Estimates for ideal, clean interfaces

TiO2(100) (P4_2/mnm) on LiF(100) (Fm-3m) by ML-predicted r2SCAN+rVV10 -> work of separation 0.25 J/m^2